ML estimates for possibly hypothetical materials (not simulated directly).

ML-HSE06 + SOC predicts that the InGaAs (In fraction 0.125)/Hg0.3125Zn0.6875S0.9375Se0.0625 interface grown on Hg0.3125Zn0.6875S0.9375Se0.0625(110) (remark: this method failed a lab check) has a VBM of In0.125Ga0.875As relative to Hg0.3125Zn0.6875S0.9375Se0.0625 of 1.3 eV.
ML-HSE06 + SOC gives the AlAsP (P fraction 0.0625)/In0.1875Al0.8125As0.3125P0.6875 interface grown on GaSb(001) (remark: this method failed a lab check) a VBM of AlAs0.9375P0.0625 relative to In0.1875Al0.8125As0.3125P0.6875 of 0.1 eV.